formula  space group  case  theory  remark  result
ZrW/a-HfO2 interface  -  -  ML-DFT-r2SCAN  a learned potential made the glass; this method failed a lab check  effective work function 3.53 eV
TiO2(101) [I41/amd] with a cubic KCl(100) overlayer  -  -  ML-r2SCAN+rVV10 with HSE06 band edges  -  valence offset (film less substrate) 0.41 eV
Rh(001) on a VSi-terminated A15-structured V3Si(001) substrate  -  -  ML-r2SCAN+rVV10  this method failed a lab check  work of separation 5.70 J/m²
Si3Sb4O12  I-43d, No. 220  -  ML-DFT-r2SCAN  -  static permittivity 10.3
Mg3Cr6Ni4Rh4O22  R3m, No. 160  -  ML-r2SCAN+U  -  hole mass 7.3 m_e
amorphous Ge25As21Te10Se44  -  -  ML-DFT-r2SCAN  a learned potential made the glass  static dielectric constant 12.2
La4Ge6SbSe11  I4/mmm  -  ML-r2SCAN+rVV10  -  energy of formation -1.07 eV/atom
P21/m NbSe3(001) on Fm-3m NaF(100)  -  -  ML-r2SCAN+rVV10 with HSE06 band edges  this method failed a lab check  electron barrier 5.06 eV
(001)-oriented Ag2BeHfTe4 surface  I-42m, No. 121  -  ML-r2SCAN+rVV10  -  surface energy 0.38 J/m2
NpU2Sb3O12  P-1  -  ML-r2SCAN+rVV10  -  hole mass 17.0 m_e
TaN(10-10) [P-6m2]/monoclinic AlGa3N4(010) [wurtzite (11-20)]  -  -  ML-r2SCAN+rVV10 with HSE06 band edges  this method failed a lab check  electron barrier 1.59 eV
interface of β-Al0.75In0.5Ga0.75O3 with β-AlIn0.25Ga0.75O3, strained to β-Ga2O3 (001)  -  -  an ML model of a dielectric-dependent hybrid+SOC  this method failed a lab check  electron barrier from the first layer into the second 0.49 eV
monoclinic TaSb2(20-1) on a cubic SrO(100) substrate, lattice match 2  -  -  ML-r2SCAN+rVV10  this method failed a lab check  work of separation 0.54 J/m²
amorphous Si26As17Te14Se43  -  -  ML-r2SCAN+rVV10  a learned potential made the glass  Young's modulus 15.1 GPa
Au3Sb2  P-3m1  -  ML-DFT-r2SCAN  -  estimated band gap 0.00 eV
bilayer CaMgP2Se6  -  -  ML-r2SCAN+rVV10  this method failed a lab check  work of separation 0.222 J/m²
(111)-oriented Tb2VBO7 surface  P-1, No. 2  from the bulk band edges  ML-DFT-r2SCAN  4f levels left out  ionization energy 7.26 eV
(001)-oriented NaSbP2S6 surface  P21, No. 4  -  ML-r2SCAN+rVV10  -  surface energy 0.21 J/m2
Sn  Fm-3m  dilute Fe solute  ML-DFT-r2SCAN  -  heat of solution from its element 1.48 eV
Ta3AlSi2  R-3m  -  ML-r2SCAN, quasi-harmonic to first order  -  mean linear thermal expansion at 300 K by r2SCAN 6.5 10⁻⁶/K
crystalline HfTi on amorphous HfO2 with 2 O/nm² between them  -  -  ML-DFT-r2SCAN  a learned potential made the glass  unrelaxed work of separation 4.06 J/m²
Hg2Zn  P63/mmc, No. 194  -  ML-DFT-r2SCAN  -  phonon-limited resistivity at 300 K 26.8 μΩ cm
tetragonal Cu2ZnSnSe4(100) on a hexagonal BaNiO3(10-10) substrate  -  -  ML-r2SCAN+rVV10  this method failed a lab check  work of separation 0.28 J/m²
ZnB3O5(OH)  Pna21, No. 33  (100) face, from the bulk band edges  ML-DFT-HSE06  -  ionization energy 8.89 eV